Approximate values from a learned model for possibly hypothetical materials.

## Sr3Al6N8 (Fd-3m)
ML-r2SCAN results
estimated band gap E$_{g}$: 2.21 eV

## trigonal CuRhS$_{4}$Zr (P3)
ML-HSEsol results
remark: without LO-TO splitting
highest-frequency Γ mode without LO–TO splitting: 394 cm⁻¹

## Ag(111)/As$_{2}$S$_{3}$(010) contact
ML-r2SCAN+rVV10 with HSE06 band edges results
remark: this method failed a lab check
n-SBH: 0.92 eV

## (10-11)-oriented rhombohedral Ir$_{2}$Pd$_{2}$Rh$_{3}$Zn surface (R3m)
ML-r2SCAN results
E$_{surf}$: 2.15 J/m^2